Machine-learning estimates, not calculations

cubic BAs in F-43m, Re on B's site next to a vacancy of As; ML-estimated hybrid DFT (HSE06); binding energy E_b (positive if bound) for Re_B (q = +1) + v_As (q = 0) ⇌ (Re_B-v_As) (q = +1): 2.76 eV
2H-WSe2 in P63/mmc, Sb on W's site next to Zr on W's site; ML-estimated hybrid DFT (HSE06); binding energy E_b (positive if bound) for Sb_W (q = -1) + Zr_W (q = 0) + h⁺ ⇌ (Sb_W-Zr_W) (q = 0): 0.19 eV
baddeleyite (zirconium oxide), complex of a P dopant on an O site and a Sb dopant on a Zr site (P_O–Sb_Zr); ML-estimated hybrid DFT (HSE06); binding energy E_b (positive if bound) for P_O (q = +7) + Sb_Zr (q = +1) ⇌ (P_O-Sb_Zr) (q = +8): -1.2 eV
α-gallium(III) nitride, complex of a Cd dopant on a Ga site and an Y dopant on a Ga site (Cd_Ga–Y_Ga); estimated hybrid DFT (HSE06); binding energy E_b (positive if bound) for E_F at the VBM: 0.05 eV
sinoite (disilicon dinitride oxide), complex of N on the O site and a missing Si atom (N_O–v_Si); surrogate hybrid DFT (HSE06); binding energy E_b (positive if bound) for E_F at the VBM: 3.54 eV
zinc-blende SiGe in F-43m, interstitial Na next to interstitial O, an ordered alloy; ML-estimated hybrid DFT (HSE06); binding energy E_b (positive if bound) for Na_i (q = +1) + O_i (q = 0) ⇌ (Na_i-O_i) (q = +1): 0.33 eV
monoclinic hafnium dioxide, complex of a Be dopant on a Hf site and an In dopant on a Hf site (Be_Hf–In_Hf); ML-hybrid DFT (HSE06); binding energy E_b (positive if bound) for Be_Hf (q = +1) + In_Hf (q = -1) ⇌ (Be_Hf-In_Hf) (q = 0): 1.11 eV
diamond cubic silicon, complex of a substitutional In atom and a substitutional Ti atom (In_Si–Ti_Si); surrogate hybrid DFT (HSE06); binding energy E_b (positive if bound) for E_F at the VBM: 0.5 eV
rutile titania, complex of a Si dopant on an O site and a missing O atom (Si_O–v_O); ML-hybrid DFT (HSE06); binding energy E_b (positive if bound) for Si_O (q = 0) + v_O (q = +2) ⇌ (Si_O-v_O) (q = +2): 0.71 eV
molybdenite (molybdenum(IV) sulfide) in No. 194, complex of a P dopant on a Mo site and a Sr dopant on a Mo site (P_Mo–Sr_Mo); ML-estimated hybrid DFT (HSE06); binding energy E_b (positive if bound) for P_Mo (q = -1) + Sr_Mo (q = 0) ⇌ (P_Mo-Sr_Mo) (q = -1): 1.2 eV
wurtzite AlN in P63mc, Zn on Al's site next to interstitial K; ML-estimated hybrid DFT (HSE06); binding energy E_b (positive if bound) for Zn_Al (q = -1) + K_i (q = +1) ⇌ (Zn_Al-K_i) (q = 0): 0.86 eV
3C-silicon carbide in No. 216, complex of a Ga dopant on a Si site and a P dopant on a Si site (Ga_Si–P_Si); estimated hybrid DFT (HSE06); binding energy E_b (positive if bound) for neutral defects: 2.49 eV